Estimates for ideal, clean interfaces

{"compound": "tetragonal Co2B(101) covered by B2 HoRh(111)", "method": "estimated r²SCAN+rVV10", "interface separation energy [J m-2]": 3.76}
{"compound": "orthorhombic InOF(101) covered by orthorhombic CaTiO3(100)", "method": "estimated r²SCAN+rVV10", "interface separation energy [J m-2]": 1.41}
{"compound": "Cu3Au(111) on GaPO4(01−12) (berlinite structure)", "method": "estimated r²SCAN+rVV10", "remark": "this method failed a lab check: a work of adhesion's change between two substrates", "work of interfacial separation per unit area [J m-2]": 0.98}
{"compound": "Fd-3m LiZn(100) on C2/m CuAl(11-2)", "method": "estimated r²SCAN+rVV10", "interface separation energy [J m-2]": 2.09}
{"compound": "cubic RbBr(100) covered by bcc Na(110)", "method": "estimated r²SCAN+rVV10", "remark": "this method failed a lab check: work of separation", "interface separation energy [J m-2]": 0.13}
{"compound": "Fmmm Cs2P3(001) on Pnma GdAlO3(110)", "method": "estimated r²SCAN+rVV10", "interface separation energy [J m-2]": 0.48}
{"compound": "cubic Ir(100) covered by L12 VIr3(111)", "method": "estimated r²SCAN+rVV10", "interface separation energy [J m-2]": 5.74}
{"compound": "trigonal SnS2(0001) covered by rock-salt GdSb(100)", "method": "estimated r²SCAN+rVV10", "remark": "this method failed a lab check: work of separation", "interface separation energy [J m-2]": 1.25}